Surrogate-model predictions

crystal & functional & remark & work of separation per unit area [J m⁻²] \\
\hline
rhombohedral Bi(01$\bar{1}$2)/trigonal ZrSe$_2$(0001) interface & estimated r2SCAN+rVV10 & this method failed a lab check: work of separation & 0.33 \\
hexagonal Li$_3$As(0001)/cubic CeO$_2$(111) interface & estimated r2SCAN+rVV10 & - & 0.97 \\